ML estimates for possibly hypothetical materials (not calculations):

formula  space group  theory  estimated band gap [eV]
CsAlS2  I-42d  ML-evGW0  5.83
Sr5Cr3Cl19  P1  ML-HSE06  3.60